Estimates for ideal, clean interfaces

| formula | functional | work per unit area to separate the interface into two free surfaces [J/m^2] |
|---|---|---|
| orthorhombic Ru2Si(001)/hexagonal Ti(0001) interface | ML-r2SCAN+rVV10 | 5.36 |
| orthorhombic BaCeO3(001)/cubic CaSe(100) interface | ML-r2SCAN+rVV10 | 0.79 |